Crystal & Symmetry & Functional & Hole polaron effective mass [m_e] \\
\hline
monoclinic In$_2$CoSi$_2$Te$_4$Se$_4$ & Cm & ML-DFT (r2SCAN) & 1.2 \\
orthorhombic Ca$_2$SiC$_2$ & P2$_1$2$_1$2$_1$ & ML-DFT (r2SCAN) & 2.4 \\
tetragonal Nb$_2$Co$_2$AlSb & I$\bar{4}$2d & ML-DFT (r2SCAN) & 0.7 \\
hexagonal BaSn$_3$O$_4$ & P$\bar{6}$2c & ML-DFT (r2SCAN) & 1.7 \\
monoclinic Pb$_2$CdS$_3$ & P2$_1$/m & ML-r2SCAN+rVV10 and r2SCAN & 0.6 \\
orthorhombic PoSeS & P2$_1$2$_1$2 & ML-r2SCAN+rVV10 and r2SCAN & 0.8 \\
tetragonal La$_2$InSi$_3$O$_9$ & I4/mmm & ML-r2SCAN+rVV10 and r2SCAN & 6 \\
rhombohedral Cs$_2$Rb$_2$CdAs$_2$ & R$\bar{3}$m & ML-r2SCAN+rVV10 and r2SCAN & 2.7 \\
Mg2Cd2SSe3 & C2 & ML-r2SCAN+rVV10 and r2SCAN & 1.1 \\
orthorhombic Na$_3$InP$_2$ & Ibam & ML-r2SCAN+rVV10 and r2SCAN & 1.2 \\
hexagonal AlS (aluminum monosulfide) & P6$_3$/mmc & ML-r2SCAN+rVV10 and r2SCAN & 0.9 \\
Mn2TeO5 & C2/c & ML-DFT (r2SCAN) & 5 \\
trigonal Be$_5$SeS$_4$ & P3m1 & ML-DFT (r2SCAN) & 1.1 \\
monoclinic Sr$_5$TeS$_4$ & C2/m & ML-r2SCAN+rVV10 and r2SCAN & 1.1 \\
TbSi4Ge2PSe2S14 & C2/c & ML-r2SCAN+rVV10 and r2SCAN & 2.8 \\
Hg3Bi4Te10 & I-42m & ML-r2SCAN+rVV10 and r2SCAN & 0.6 \\
Li13Ta4Ag3Te2O24 & Pnma & ML-DFT (r2SCAN) & 12 \\
Ba2Sn3S8 & R-3m & ML-r2SCAN+rVV10 and r2SCAN & 2.3 \\
orthorhombic Cu$_2$SiS$_3$ & Imm2 & ML-DFT (r2SCAN) & 0.8 \\
orthorhombic Ba$_4$TeSe$_2$O & Cmcm & ML-r2SCAN+rVV10 and r2SCAN & 1.7 \\
tetragonal SbIn$_2$S$_4$ & P4/nnc & ML-r2SCAN+rVV10 and r2SCAN & 2.8 \\
tetragonal Al$_2$SnS & I$\bar{4}$2d & ML-r2SCAN+rVV10 and r2SCAN & 0.5 \\
trigonal AcSnRuO$_6$ & P$\bar{3}$1c & ML-DFT (r2SCAN) & 6 \\
monoclinic Ag(BF$_4$)$_2$ & C2/m & ML-DFT (r2SCAN) & 12 \\